monolayer WSe2 on TiN(100) by ML-r²SCAN+rVV10 -> unrelaxed separation energy per unit area 0.64 J m-2
1L-GaTe supported on CoSi2(111) by ML-r²SCAN+rVV10 -> unrelaxed separation energy per unit area 0.33 J m-2
1L-BiOI supported on Cu3Au(111) by ML-r²SCAN+rVV10 -> unrelaxed separation energy per unit area 0.47 J m-2
1L-MoS2 supported on graphite by ML-r²SCAN+rVV10 -> unrelaxed separation energy per unit area 0.34 J m-2